Note: every value here is a machine-learned estimate of the named method's result; none was calculated or measured. Some random noise has been added.

ML-predicted hybrid DFT (HSE06) puts the association energy (energy released on pairing, with all species neutral) for the nearest-neighbour pair of Si occupying one S site and the P_S substitutional defect in 1L WS₂ at 0.93 eV.
For reference, the ML-predicted hybrid DFT (HSE06) pair binding energy for In on the Te sublattice and one Sb atom in place of a host Te atom side by side in 1L MoTe₂ (remark: all defects neutral) is about 0.9 eV.
Here the association energy (> 0 is attractive) for neutral defects for a complex of a S vacancy defect and Zr replacing W in 2H-tungsten disulfide (P63/mmc, hexagonal) is given by ML-predicted hybrid DFT (HSE06) as about 0.48 eV.
We consider the Li–Mo complex (Liᵢ–Moᵢ) in tetragonal germania, for which the ML-predicted hybrid DFT (HSE06) pairing energy for neutral pair from neutral constituents (energy released on pairing) is about 0.33 eV.
For a F–Mo defect pair (F_O–Mo_i) in rutile germanium dioxide, the ML-predicted hybrid DFT (HSE06) binding energy Eb (neutral pair from neutral constituents, energy released on pairing) is -0.37 eV.
Next is the selenium–fluorine complex (Se(As)–F(i)) in gallium arsenide, where ML-predicted hybrid DFT (HSE06) puts the binding energy of the complex for neutral pair from neutral constituents (positive = bound) at 1.5 eV.
As for a complex of substitutional Si on the O site and substitutional Bi on the O site (SiO–BiO) in ferroelectric orthorhombic hafnium dioxide, the Eb for neutral defects (energy released on pairing) with ML-predicted hybrid DFT (HSE06) comes out at 0.39 eV.
For interstitial O next to interstitial Fe in cubic boron arsenide, the ML-predicted hybrid DFT (HSE06) binding energy for neutral defects (energy cost of separating the pair) is 1.10 eV.
In this work, the binding energy (positive if they attract) (between neutral defects) for Ba_C-F_i in cubic diamond (C) at the ML-predicted hybrid DFT (HSE06) level is about 1.9 eV.
Here the association energy for neutral defects (> 0 is attractive) for Hf-site Ge complexed with a Hf interstitial in zircon-type hafnium(IV) silicate is given by ML-predicted hybrid DFT (HSE06) as about 4.9 eV.
Turning to As on S's site next to Li on Mo's site in 2H-MoS2 (P63/mmc), the ML-predicted hybrid DFT (HSE06) E<sub>b</sub> (positive = bound) for neutral defects amounts to 0.42 eV.
The ML-predicted hybrid DFT (HSE06) prediction for the pair binding energy for neutral pair from neutral constituents (energy cost of separating the pair) of Vac_{Ga}-Nb_{Ga} in gallium antimonide is 0.98 eV.
For a complex of the nickel interstitial and the vanadium interstitial in gallium antimonide-I, ML-predicted hybrid DFT (HSE06) gives the E$_b$ (neutral pair from neutral constituents, positive = bound) as about 0.74 eV.
For the E_bind (energy cost of separating the pair) for neutral defects for Br on As's site next to interstitial F in zinc-blende AlAs, the ML-predicted hybrid DFT (HSE06) value is about 2.51 eV.
